At the ML-r²SCAN+U and HSE06 level, triclinic TiP7O12 (P1, no. 1) shows a longitudinal g_max of 198 mV m/N.

At the ML-r²SCAN+rVV10 and r²SCAN level, cubic nickel gallium chromium selenide (NiGaCr4Se8) (F-43m, no. 216) shows a longitudinal g_max of 5 mV m/N.

At the ML-r²SCAN level, tetragonal AgNaKPS4 (I-4, no. 82) shows a longitudinal g_max of 148 mV m/N.

At the ML-r²SCAN level, trigonal Sn4Zr3CaSeO15 (P3m1, no. 156) shows a longitudinal g_max of 44 mV m/N.